* bilayer NiCoTe3: ML-r2SCAN+rVV10 (remark: this method failed a lab check) work of separation 0.660 J/m²
* LaTa gate electrode on amorphous ZrO2: ML-DFT-r2SCAN (remark: a learned potential made the glass; this method failed a lab check) effective workfunction Φ_eff 3.57 eV
* Ni2Si(210)/Pd(001) interface: ML-r2SCAN+rVV10 (remark: this method failed a lab check) work of separation 4.04 J/m²
* Si20H17I3O3 (space group P1): ML-r2SCAN+rVV10 formation enthalpy -0.25 eV atom⁻¹
* P2/c MgWO4(110) on I-42d CuGaSe2(110): ML-r2SCAN+rVV10 (remark: this method failed a lab check) work of separation 0.48 J/m²
* non-crystalline Si0.6Al0.21Ti0.19O1.01N0.59: ML-DFT-r2SCAN (remark: a learned potential made the glass) estimated bandgap with tail states 1.98 eV
* TaN-terminated ε-TaN-structured TaN(0001)/La(001) interface: ML-r2SCAN+rVV10 (remark: this method failed a lab check) work of separation 3.52 J/m²
* Na4MgAlAs3 (space group P21/c): ML-DFT-r2SCAN formation enthalpy -0.69 eV atom⁻¹
* non-crystalline Sb41Se37In22: ML-DFT-r2SCAN (remark: a learned potential made the glass) static relative permittivity 35.9
* ordered GeTe1.5S0.5 (space group C2): ML-r2SCAN+rVV10 formation enthalpy -0.11 eV atom⁻¹
* non-crystalline Sr0.61Ta0.39O0.49N0.73: ML-r2SCAN+rVV10 (remark: a learned potential made the glass) mass density 6.14 g cm⁻³
* GdGaO3(100) (Pnma) with a CaF2(111) (Fm-3m) overlayer: ML-r2SCAN+rVV10 (remark: this method failed a lab check) work of separation 1.22 J/m²
* La3Y4Ge12 (space group P4/mbm): ML-DFT-r2SCAN estimated energy band gap 0.00 eV
* SrLaCrTcO6 (space group Cmme): ML-r2SCAN+U, with HSE06's ε∞ static dielectric constant 21.9
* MoSi2N4 (space group P-6m2): ML-DFT-r2SCAN electronic contribution to the dielectric constant from r2SCAN 6.48
* ordered In0.2Al0.8As (space group Imm2), Mg replacing In (MgIn), in the growth limit that most favours this defect: ML-r2SCAN+rVV10 with HSE06 band edges (remark: further charges may be stable) formation energy with the Fermi level at midgap 0.10 eV